- Na2FeAgO3 (space group P21/c): ML-r2SCAN+U and HSE06 electronic permittivity 3.75
- PrOH (space group P4/nmm): ML-HSE06 hybrid DFT electronic permittivity 4.46
- Lu2MgSe4 (space group Fd-3m): ML-r2SCAN meta-GGA electronic permittivity by r2SCAN 5.75
- Y3Sc2Ga3O12 (space group P1): ML-HSE06 hybrid DFT electronic permittivity 3.81
- InAl7N8 (space group P3m1): ML-r2SCAN meta-GGA electronic permittivity 4.47
- Sr2SbI (space group R-3m): ML-HSE06 hybrid DFT electronic permittivity 5.72
- Sn10Li4Ba9Te21S6 (space group P2_1/c): ML-r2SCAN and r2SCAN+rVV10 electronic permittivity 8.3
- Hg3TlNaF10 (space group C2/c): ML-r2SCAN meta-GGA electronic permittivity by r2SCAN 3.07
- MgZnGe2Sb4 (space group I-4): ML-r2SCAN and r2SCAN+rVV10 electronic permittivity 15.5
- SnMgO3 (space group R3c): ML-r2SCAN meta-GGA electronic permittivity 3.75
- VCu2P2O7F5 (space group P21/c): ML-r2SCAN and r2SCAN+rVV10 electronic permittivity 3.20
- Mg3Ta6S11 (space group P-3m1): ML-HSE06 hybrid DFT electronic permittivity 9.3